Surrogate-model predictions

When cubic SrTl(110) on a tetragonal Sn(101) substrate is calculated with surrogate r²SCAN+rVV10, the interface separation energy is 1.33 J/m^2.

We ran surrogate r²SCAN+rVV10 on perovskite KTaO3(110) on a monoclinic Al2O3(100) substrate and found that its interface separation energy is 0.9 J/m^2.

We ran surrogate r²SCAN+rVV10 on D0a Cu3Al(001) on a tetragonal AgAlS2(110) substrate (remark: this method failed a lab check: work of separation) and found that its interface separation energy is 1.43 J/m^2.

We ran surrogate r²SCAN+rVV10 on tetragonal CuAu(110) on a cubic CaO(100) substrate (remark: this method failed a lab check: work of separation) and found that its interface separation energy is 0.85 J/m^2.

When cubic ZrRh3(100) on a tetragonal ZrS(001) substrate is calculated with surrogate r²SCAN+rVV10, the interface separation energy is 2.44 J/m^2.

When Pnma CoB(110) on Fm-3m NdTe(100) is calculated with surrogate r²SCAN+rVV10, the interface separation energy is 2.32 J/m^2.

When cubic YIr2(110) on an orthorhombic AlGaN2(010) [wurtzite (10-10)] substrate is calculated with surrogate r²SCAN+rVV10 (remark: this method failed a lab check: work of separation), the interface separation energy is 2.43 J/m^2.

We ran surrogate r²SCAN+rVV10 on hexagonal Pt2Ge(10-10) on a fcc Cu(111) substrate and found that its interface separation energy is 3.19 J/m^2.

When 413 MAX phase AlTi4N3(0001) on a trigonal Li2CeN2(0001) substrate is calculated with surrogate r²SCAN+rVV10 (remark: this method failed a lab check: work of separation), the interface separation energy is 0.96 J/m^2.

We ran surrogate r²SCAN+rVV10 on cubic LaH2(111) on a hexagonal NiSb(0001) substrate and found that its interface separation energy is 2.83 J/m^2.

We ran surrogate r²SCAN+rVV10 on Pnma SrIn2O4(001) on Fm-3m CaO(100) and found that its interface separation energy is 1.35 J/m^2.

We ran surrogate r²SCAN+rVV10 on hexagonal BaAgSb(10-10) on a cubic CsAu(110) substrate and found that its interface separation energy is 0.48 J/m^2.